Estimated by a model fitted to DFT

Crystal  Method  Remark  Interface separation energy [J/m2]
P4/mmm MnPd(110) on P212121 BaSiO3(001)  ML-r2SCAN+rVV10  this method failed a lab check: work of separation  0.85
film of cubic Nb3Ge(100) on hexagonal Dy(0001)  ML-r2SCAN+rVV10  -  3.16
film of B2 YAg(111) on cubic YNiBi(110)  ML-r2SCAN+rVV10  this method failed a lab check: work of separation  1.98
film of L12 CuAu3(100) on cubic HfRu(100)  ML-r2SCAN+rVV10  -  4.09
film of cubic HfW2(111) on β′-NbRu(101)  ML-r2SCAN+rVV10  -  5.34
film of orthorhombic Pd3S(110) on tetragonal Mn2Au(103)  ML-r2SCAN+rVV10  -  2.83
Fm-3m SrO(100) on F-43m VFeSb(100)  ML-r2SCAN+rVV10  -  1.21
I-43d Y2C3(110) on I-42d CuInSe2(110)  ML-r2SCAN+rVV10  this method failed a lab check: work of separation  2
I4/mmm Ba2ZrO4(001) on P213 OsSi(100)  ML-r2SCAN+rVV10  -  1.43
film of tetragonal WB(001) on orthorhombic Ag3Sn(021)  ML-r2SCAN+rVV10  -  2.04
film of rhombohedral InF3(0001) on tetragonal MnF2(101)  ML-r2SCAN+rVV10  -  0.57
film of fcc Cu(100) on tetragonal ZrO2(001)  ML-r2SCAN+rVV10  this method failed a lab check: work of separation  1.14
R-3m KDyS2(10-14) on F-43m VFeSb(110)  ML-r2SCAN+rVV10  -  1.01
film of cubic CoGa(110) on rhombohedral KLaTe2(11-20)  ML-r2SCAN+rVV10  this method failed a lab check: work of separation  0.98
film of C40 TaGe2(10-10) on ε-Cu15Si4(110)  ML-r2SCAN+rVV10  -  3.2
film of cubic MgAu(100) on orthorhombic Sr3As4(110)  ML-r2SCAN+rVV10  this method failed a lab check: work of separation  1.2
film of monoclinic CoGe(110) on rhombohedral MoB2(10-14)  ML-r2SCAN+rVV10  -  3.43
Fm-3m Ag(100) on Pnma SrNbO3(101)  ML-r2SCAN+rVV10  -  1.42
film of tetragonal TiGa3(112) on trigonal Sb2Te(0001)  ML-r2SCAN+rVV10  -  0.91
Fm-3m YP(100) on Cmcm CaAg(010)  ML-r2SCAN+rVV10  -  0.9
film of orthorhombic PdSi(011) on cubic VN(100)  ML-r2SCAN+rVV10  -  1.69
film of PbFCl-type BaHBr(001) on cubic Li3Sb(100)  ML-r2SCAN+rVV10  -  0.57
film of cubic CsAu(110) on half-Heusler ZrCoBi(110)  ML-r2SCAN+rVV10  -  1.3
film of cubic V3Sn(100) on cubic YZn(110)  ML-r2SCAN+rVV10  -  2.74